Machine-learning estimates, not calculations

4H-carborundum, Fe substituting for C complexed with a Si vacancy defect by estimated HSE06 → pairing energy (positive if bound) for Fe_C• + Vac_Si′ ⇌ (Fe_C–Vac_Si)× 5.43 eV
2H-aluminium nitride, As substituting for N complexed with interstitial N by ML-estimated HSE06 → pairing energy (positive if bound) for As_N• + N_i• ⇌ (As_N–N_i)•• 1.16 eV
α-quartz silicon(IV) oxide (space group P3_221), As substituting for Si complexed with Zn substituting for Si by ML-predicted HSE06 → pairing energy (positive if bound) for As_Si′ + Zn_Si′′ ⇌ (As_Si–Zn_Si)′′′ -1.37 eV
monoclinic gallium sesquioxide, interstitial C complexed with interstitial F by surrogate HSE06 → pairing energy (positive if bound) for neutral defects 2.94 eV
baddeleyite-type hafnium(IV) oxide, N substituting for O complexed with a Hf vacancy defect by ML-estimated HSE06 → pairing energy (positive if bound) for N_O••• + Vac_Hf× ⇌ (N_O–Vac_Hf)••• 5.97 eV
α-Al2O3 (space group R-3c), F on O's site next to Fe on Al's site by ML-estimated HSE06 → pairing energy (positive if bound) for neutral defects 4.64 eV
cubic boron monoarsenide, B vacancy defect complexed with interstitial Ni by ML-HSE06 → pairing energy (positive if bound) for Vac_B× + Ni_i× + h⁺ ⇌ (Vac_B–Ni_i)• 1.2 eV
diamond-cubic germanium (space group Fd-3m), substitutional Pt dopant complexed with interstitial Li by ML-predicted HSE06 → pairing energy (positive if bound) for Pt_Ge′ + Li_i• ⇌ (Pt_Ge–Li_i)× 0.53 eV
InGaZnO4 (space group P2/m), B on Ga's site next to W on Zn's site, an ordered alloy by ML-estimated HSE06 → pairing energy (positive if bound) for Fermi level at the conduction band minimum 0.24 eV
rutile tin(IV) oxide, Mg substituting for Sn complexed with interstitial Co by ML-predicted HSE06 → pairing energy (positive if bound) for Fermi level in the middle of the gap 2.72 eV
zinc-blende GaAs (space group F-43m), P on As's site next to Ta on Ga's site by ML-HSE06 → pairing energy (positive if bound) for P_As× + Ta_Ga•• ⇌ (P_As–Ta_Ga)•• -0.05 eV
hexagonal gallium mononitride, Sr substituting for Ga complexed with a Ga vacancy defect by ML-estimated HSE06 → pairing energy (positive if bound) for Fermi level in the middle of the gap 1.24 eV
baddeleyite (zirconium(IV) oxide), Ni substituting for Zr complexed with Ta substituting for Zr by ML-estimated HSE06 → pairing energy (positive if bound) for neutral defects 3.31 eV
wurtzite ZnO (space group P63mc), Ga on O's site next to Li on Zn's site by ML-predicted HSE06 → pairing energy (positive if bound) for Ga_O••• + Li_Zn× + h⁺ ⇌ (Ga_O–Li_Zn)•••• 3.32 eV
β-trisilicon tetranitride, Hf substituting for Si complexed with interstitial Li by surrogate HSE06 → pairing energy (positive if bound) for Fermi level at the conduction band minimum 0.29 eV
alpha-quartz germanium(IV) oxide, Se substituting for O complexed with a Ge vacancy defect by surrogate HSE06 → pairing energy (positive if bound) for Se_O•• + Vac_Ge× ⇌ (Se_O–Vac_Ge)•• 7.3 eV
diamond cubic Si (space group Fd-3m), Pt on Si's site next to interstitial Si by surrogate HSE06 → pairing energy (positive if bound) for Pt_Si× + Si_i•• ⇌ (Pt_Si–Si_i)•• 1.85 eV
anatase TiO2 (space group I41/amd), Cl on O's site next to a vacancy of Ti by ML-HSE06 → pairing energy (positive if bound) for neutral defects 3.26 eV